Calculated results with some random noise added

monoclinic HfO2 [P21/c], Y on Hf's site next to interstitial H
functional: approximate HSE
E_bind (Y_{Hf}^- + H_{i}^- ⇌ (Y_{Hf}-H_{i})^2-, energy cost of separating the pair): -0.27 eV